melt-quenched amorphous Hf$_{0.58}$Si$_{0.31}$Ba$_{0.11}$O$_{0.965}$N$_{0.617}$ by ML-r2SCAN+rVV10 (remark: a learned potential made the glass) → modulus of elasticity 122 GPa
Pr2Tm2In2Au3 [I-4] by ML-r2SCAN meta-GGA → bulk modulus K 75 GPa
ScIr$_{2}$Ga$_{7}$ [#10] by ML-r2SCAN meta-GGA → bare plasma frequency ω$_{pl}$ 3.71 eV
CdBeS$_{2}$ [#115], sulfur interstitial migration, path: the easiest by ML-r2SCAN+rVV10 on a learned potential's paths → barrier height for migration 0.49 eV
SrLa2Ta2N6 [I4/mmm], (101) surface by ML-r2SCAN meta-GGA → surface energy σ 1.18 J m⁻²
interface between TaNi$_{2}$Ga and diamond(110) by ML-r2SCAN with HSE06 band edges (remark: this method failed a lab check) → n-type Schottky barrier 4.35 eV
In$_{x}$Ga$_{1-x}$As (x = 0.25)/In$_{x}$Al$_{1-x}$P (x = 0.5) interface (substrate: GaAs(001)) by ML-HSE06 + SOC (remark: this method failed a lab check) → VBO (first layer − the second layer) 0.87 eV
FeZr$_{6}$N$_{4}$ [#63], neutral vacant iron site, at the Fe-rich extreme by ML-r2SCAN meta-GGA → defect formation enthalpy ΔH$_{f}$ 1.16 eV
BaMgPtSnO$_{6}$ [#216] by ML-GW (G0W0@r2SCAN) → estimated band-gap energy 3.39 eV
melt-quenched amorphous W$_{0.5}$Ta$_{0.5}$O$_{2.283}$N$_{0.311}$ by ML-r2SCAN+rVV10 (remark: a learned potential made the glass) → mass per unit volume 6.75 g cm⁻³
Sr$_{x}$Pb$_{1-x}$HfO$_{3}$ (x = 0.5)/BaZr$_{x}$Sn$_{1-x}$O$_{3}$ (x = 0.5) interface (substrate: Ba$_{0.5}$Pb$_{0.5}$SnO$_{3}$(001)) by an ML model of a dielectric-dependent hybrid + SOC (remark: this method failed a lab check) → CBO (second layer − the first layer) 1.18 eV
LaAl$_{3}$H$_{12}$ [#166] by ML-HSE06 hybrid DFT → ε$_{inf}$ 3.44